## Rb6SrBr8 in Fm-3m, cubic
ML-r2SCAN+rVV10 results
distance to the next valence band: 0.00 eV

## LiSi2N3 in Cmc21
ML-r2SCAN meta-GGA results
distance to the next valence band: 0.03 eV

## Li(SeC3)PC4 in Pnma, orthorhombic
ML-r2SCAN+rVV10 results
distance to the next valence band: 0.00 eV

## KScAs2O7 in P-1, triclinic
ML-r2SCAN meta-GGA results
distance to the next valence band: 0.01 eV

## Ag2HfI2Cl4 in P2/c, monoclinic
ML-r2SCAN+rVV10 results
distance to the next valence band: 0.02 eV

## Fr2K3H5 in C2/m
ML-r2SCAN+rVV10 results
distance to the next valence band: 0.20 eV

## Cs2(SeH)I in P21/m, monoclinic
ML-r2SCAN+rVV10 results
distance to the next valence band: 0.00 eV

## Na6Zr2O7 in Cc, monoclinic
ML-r2SCAN meta-GGA results
distance to the next valence band: 0.00 eV

## Y3ScZn2O8 in Pmm2, orthorhombic
ML-r2SCAN meta-GGA results
distance to the next valence band: 0.03 eV

## Rb3AgCr2O8 in P-3m1, trigonal
ML-r2SCAN meta-GGA results
distance to the next valence band: 0.00 eV

## Li3Ca2ZnSbS5 in P42/mcm, tetragonal
ML-r2SCAN meta-GGA results
distance to the next valence band: 0.12 eV

## HfNb4Ga10NiS18 in Pbam, orthorhombic
ML-r2SCAN meta-GGA results
distance to the next valence band: 0.00 eV